ML estimates (not first-principles results):

Calculations on melt-quenched amorphous Si22Ge16S23Se39 with ML-r2SCAN (remark: a learned potential made the glass) yield a DC dielectric constant of 8.0.

With ML-r2SCAN, we obtain for melt-quenched amorphous 55.6Al2O3–24.2SiO2–14.5HfO2–5.6Y2O3 (mol%) (remark: a learned potential made the glass) a DC dielectric constant of 9.3.

With ML-r2SCAN, we obtain for amorphous Si70P24Ge6 oxide (remark: a learned potential made the glass) a DC dielectric constant of 4.15.

With ML-r2SCAN, we obtain for melt-quenched amorphous 38.9Al2O3–37.5SiO2–16.7TiO2–6.9BaO (mol%) (remark: a learned potential made the glass) a DC dielectric constant of 8.2.

Calculations on amorphous Si71Al29 oxynitride with 9% N with ML-r2SCAN (remark: a learned potential made the glass) yield a DC dielectric constant of 5.09.

With ML-r2SCAN, we obtain for melt-quenched amorphous 80SnO2–12TeO2–5ZrO2–3WO3 (mol%) (remark: a learned potential made the glass) a DC dielectric constant of 15.3.

Calculations on melt-quenched amorphous Al0.83Hf0.17O1.337N0.165 with ML-r2SCAN (remark: a learned potential made the glass) yield a DC dielectric constant of 10.7.

With ML-r2SCAN, we obtain for amorphous Ge71H17O12 at 2.196 g/cm³ (remark: a learned potential made the glass) a DC dielectric constant of 18.3.

Calculations on melt-quenched amorphous 28.5Al2O3–25.4Y2O3–46.2ZrO2 (mol%) with ML-r2SCAN (remark: a learned potential made the glass) yield a DC dielectric constant of 16.7.

With ML-r2SCAN, we obtain for amorphous Sc63N37 oxide (remark: a learned potential made the glass) a DC dielectric constant of 16.2.

Calculations on melt-quenched amorphous Si0.61Al0.39O1.647N0.105 with ML-r2SCAN (remark: a learned potential made the glass) yield a DC dielectric constant of 5.43.

With ML-r2SCAN, we obtain for amorphous Ge14Te60Se26 (remark: a learned potential made the glass) a DC dielectric constant of 22.7.